Estimates only: a machine-learned model predicted what each named method would give, and no value below is a calculation or measurement. Some random noise has been added.

Modelling a single H atom replacing Ge and Al occupying one Si site on neighbouring sites in SiGe, ordered as zinc blende (the real alloy is random) with surrogate HSE06, one finds that the defect binding energy (pair and separate parts all uncharged, positive means bound) is 1.2 eV.
The value we adopt for the surrogate r2SCAN relaxed separation work (lower of the values for leaving the impurity on the film or on the substrate) of M′-fergusonite-type YTaO4(010) covered first with Cr at 0.17 monolayer coverage and then with TiN(001) (remark: not checked against measurements) is 1.3 J/m2.
Applied to substitutional In and Mn on the Ge sublattice side by side in germanium (remark: all defects neutral), surrogate HSE06 gives the pairwise binding energy as -0.14 eV.
For silicon containing one Cu atom in an interstitial position and a single Cl interstitial as nearest neighbours (remark: all defects neutral), surrogate HSE06 gives the pair binding energy as -0.35 eV.
For the Sb-on-W substitution adjacent to a single O atom replacing Se in monolayer WSe2, the surrogate HSE06 pair binding energy (energy of the isolated neutral defects minus that of the neutral pair) is 0.5 eV.
Result for Mg substituting for Si adjacent to an interstitial Na atom in silicon (remark: all defects neutral), surrogate HSE06 level, defect-defect binding energy: about 1.81 eV.
The bulk-to-interface transfer energy (dopant energy at the best interface site minus that in the semiconductor) obtained with surrogate r2SCAN for the ZrGe/Si(111) heterointerface hosting the Be_Si substitutional defect (remark: an idealized interface) is about -2.5 eV.
We report the surrogate HSE06 defect-pair binding energy (all species neutral, positive for attraction) for the nearest-neighbour configuration of one Sb atom in place of a host P atom and an interstitial N atom in InP as 0.11 eV.
The table lists the surrogate HSE06 interstitial binding energy (relative to the existing neutral cluster and a distant neutral interstitial, positive if bound) for a single Se3V defect in silicon after capturing interstitial Al as 2.35 eV.
The surrogate r2SCAN number for the interface segregation energy of B on a host lattice site at the interface that Si(111) forms with Zr2Cu (relaxed from COD 1524981) (remark: an idealized interface) is about -1.8 eV.
The surrogate HSE06 incremental interstitial binding energy for germanium containing interstitial Hf attached to the dopant-decorated vacancy N4V (remark: all defects neutral) is about 3.7 eV.
As for a defect pair in SiGe, ordered as zinc blende (the real alloy is random) with interstitial Sc next to an extra Au atom between lattice sites, the binding energy (drop in energy from two distant neutral defects to one neutral pair) with surrogate HSE06 comes out at about 1.6 eV.
For an overlayer of In(101) on Sr-ended cubic perovskite-type SrVO3(001) with an amount of B equivalent to 3/4 ML at the buried interface (remark: not checked against measurements), the surrogate r2SCAN relaxed film-substrate work of separation is about 0.47 J/m².
For a system consisting of Sn(100) in contact with β-silicon nitride-type Si3N4(0001) across an interface containing an amount of C equivalent to 0.50 ML (remark: this method failed its lab check), the surrogate r2SCAN+rVV10 relaxed work of separation (cost per unit area of detaching the film, with the impurity on the more favourable face) is 1.1 J/m².
Our surrogate r2SCAN estimate of the dopant segregation energy (positive if the dopant prefers the semiconductor interior to every interface site) for one S atom in an interstitial position at the Yb3Ge5/Ge(111) interface (remark: an idealized interface) is -4.4 eV.
In surrogate HSE06, the overall cluster binding energy (all species neutral, positive when more stable than the fully separated parts) associated with a vacancy with two Se and one Ga on neighbouring lattice sites in silicon is 7.08 eV.
In this work, the pair stabilization energy (energy saved by combining two neutral defects into a neutral complex) for zinc-blende CdTe containing one Hf atom in an interstitial position and the C_i defect as nearest neighbours at the surrogate HSE06 level is 3.6 eV.
